ScRh3Au2 (Cmmm), (010) surface by ML-r2SCAN meta-GGA => work function 4.9 eV
Laves phase KBi2 (111) by ML-r2SCAN meta-GGA => work function 2.6 eV
V6ON2 (Pnnm), (103) surface by ML-r2SCAN meta-GGA => work function 3.6 eV
MgZr5Ni6 (103) (Immm) by ML-DFT (PBEsol) => work function 3.7 eV